Throughout this document, values are a machine-learned model's estimates of what the named functional would produce, not calculations or measurements. Some random noise has been added.

The short answer is that the estimated HSE06 interstitial trapping energy (energy before capture minus energy after, neutral charge states throughout) for the complex formed when vanadium at an interstitial site joins a vacancy whose nearest neighbours include three C in diamond-cubic Ge (Fd-3m) is 5.3 eV.
Applied to B on Si's site next to Ni on Si's site in diamond cubic Si (Fd-3m), estimated HSE06 gives the binding energy of the complex (> 0 is attractive) for neutral defects as -0.2 eV.
Within estimated HSE06, the total binding energy (fully separated minus clustered, neutral charge states throughout) for a dopant-vacancy complex of composition MgB3V in diamond-cubic germanium (No. 227) comes to 0.99 eV.
As for Ge-site Sc paired with interstitial Mn (Sc_Ge–Mn_i) in zinc-blende Si0.5Ge0.5 (long-range-ordered alloy), the binding energy (positive if they attract) (between neutral defects) with estimated HSE06 comes out at 1.98 eV.
Note on interstitial ruthenium neighboring gallium at a substitutional site (Ru_i–Ga_Ge) in diamond-cubic Ge (Fd-3m): complex binding energy (neutral pair from neutral constituents, energy released on pairing) with estimated HSE06 is 1.0 eV.
The estimated HSE06 data give the E_bind for neutral defects (> 0 is attractive) for the (Be_Ge + Cu_i) complex in zinc-blende SiGe (ordered alloy) as 1.6 eV.
The entry for an extra platinum atom between lattice sites attached to the dopant-decorated vacancy C2V in diamond-cubic Ge (Fd-3m) (remark: all defects neutral) records the estimated HSE06 binding energy of the added interstitial as about 4.1 eV.
With exchange and correlation described by estimated HSE06, the binding energy (positive if they attract) (between neutral defects) for Na on Si's site next to vanadium on Si's site in diamond cubic Si (Fd-3m) is 3.4 eV.
If estimated HSE06 is used for a dopant-vacancy complex of composition Be2V in α-Ge after capturing gold at an interstitial site, the resulting trap binding energy (last interstitial only, all species neutral, positive if trapped) is 4.51 eV.
If you need the binding energy for neutral pair from neutral constituents (> 0 is attractive) for the (Cd_Ge + Ti_Ge) complex in germanium, estimated HSE06 gives 0.69 eV.
The estimated HSE06 association energy (positive = bound) for neutral pair from neutral constituents for the Al_Si-Zn_i associate in zincblende SiGe (F-43m, an ordered alloy) is about 1.7 eV.
Within estimated HSE06, the trap binding energy (last interstitial only, all species neutral, positive if trapped) for the Ag_i defect attached to the Mg3V complex in Ge comes to about 2.57 eV.
Modelling an oxygen–zirconium defect pair (O_i–Zr_Ge) in zinc-blende SiGe (F-43m, an ordered alloy) with estimated HSE06, one finds that the association energy (positive = bound) for neutral defects is 2.3 eV.
For the defect in diamond cubic Si (Fd-3m) made by adding interstitial nickel to the Sn4V complex, the interstitial trapping energy (energy before capture minus energy after, neutral charge states throughout) at the estimated HSE06 level of theory is 1.3 eV.
